## Y5SnS4 (P1), neutral S vacancy, S-rich
ML-r2SCAN+rVV10 results
defect formation energy: 4.80 eV

## CrNi4Zn3 (0001) surface (R-3m, no. 166)
ML-DFT (r2SCAN) results
surface energy σ: 1.81 J/m²